Approximate values from a learned model for materials that may not exist

We ran ML-r2SCAN+rVV10 on 2L-MnGa2S4 (remark: this method failed a lab check) and found that its work of adhesion (W_ad) is 0.298 J m⁻².

When 2L-Nb2MoS6 is calculated with ML-r2SCAN+rVV10 (remark: this method failed a lab check), the work of adhesion (W_ad) is 0.372 J m⁻².

When bilayer MgAsTe3 is calculated with ML-r2SCAN+rVV10 (remark: this method failed a lab check), the work of adhesion (W_ad) is 0.279 J m⁻².

When 2L-PbBi2Te4 is calculated with ML-r2SCAN+rVV10 (remark: this method failed a lab check), the work of adhesion (W_ad) is 0.307 J m⁻².

We ran ML-r2SCAN+rVV10 on 2L-VSiS3 (remark: this method failed a lab check) and found that its work of adhesion (W_ad) is 0.277 J m⁻².

When 2L-BaSnF4 is calculated with ML-r2SCAN+rVV10 (remark: this method failed a lab check), the work of adhesion (W_ad) is 0.322 J m⁻².

When 2L-MgAu2Se4 is calculated with ML-r2SCAN+rVV10 (remark: this method failed a lab check), the work of adhesion (W_ad) is 0.314 J m⁻².

We ran ML-r2SCAN+rVV10 on 2L-AgCN2H3 (remark: this method failed a lab check) and found that its work of adhesion (W_ad) is 0.357 J m⁻².

When bilayer NiI2 is calculated with ML-r2SCAN+rVV10 (remark: this method failed a lab check), the work of adhesion (W_ad) is 0.228 J m⁻².

When 2L-V3SeTe6 is calculated with ML-r2SCAN+rVV10 (remark: this method failed a lab check), the work of adhesion (W_ad) is 0.360 J m⁻².

When bilayer TaPd2Te2 is calculated with ML-r2SCAN+rVV10 (remark: this method failed a lab check), the work of adhesion (W_ad) is 0.374 J m⁻².

We ran ML-r2SCAN+rVV10 on bilayer Pt2SbSe2 (remark: this method failed a lab check) and found that its work of adhesion (W_ad) is 0.568 J m⁻².

We ran ML-r2SCAN+rVV10 on 2L-AsS2O5(OH) (remark: this method failed a lab check) and found that its work of adhesion (W_ad) is 0.225 J m⁻².

When 2L-BaAl2S4 is calculated with ML-r2SCAN+rVV10 (remark: this method failed a lab check), the work of adhesion (W_ad) is 0.279 J m⁻².

When 2L-MnLa2Te4 is calculated with ML-r2SCAN+rVV10 (remark: this method failed a lab check), the work of adhesion (W_ad) is 0.296 J m⁻².

We ran ML-r2SCAN+rVV10 on 2L-SnSe (remark: this method failed a lab check) and found that its work of adhesion (W_ad) is 0.494 J m⁻².

We ran ML-r2SCAN+rVV10 on bilayer PdSSe (remark: this method failed a lab check) and found that its work of adhesion (W_ad) is 0.408 J m⁻².

When bilayer FeCoTe4 is calculated with ML-r2SCAN+rVV10 (remark: this method failed a lab check), the work of adhesion (W_ad) is 0.566 J m⁻².

We ran ML-r2SCAN+rVV10 on 2L-TaSe2I2 (remark: this method failed a lab check) and found that its work of adhesion (W_ad) is 0.233 J m⁻².

When 2L-RuS2 is calculated with ML-r2SCAN+rVV10 (remark: this method failed a lab check), the work of adhesion (W_ad) is 0.445 J m⁻².

We ran ML-r2SCAN+rVV10 on 2L-MgCu3Cl2(OLi)6 (remark: this method failed a lab check) and found that its work of adhesion (W_ad) is 0.388 J m⁻².

We ran ML-r2SCAN+rVV10 on bilayer CrO2F2 (remark: this method failed a lab check) and found that its work of adhesion (W_ad) is 0.248 J m⁻².

When 2L-FeS is calculated with ML-r2SCAN+rVV10 (remark: this method failed a lab check), the work of adhesion (W_ad) is 0.329 J m⁻².

When bilayer Bi2Te2Se is calculated with ML-r2SCAN+rVV10 (remark: this method failed a lab check), the work of adhesion (W_ad) is 0.294 J m⁻².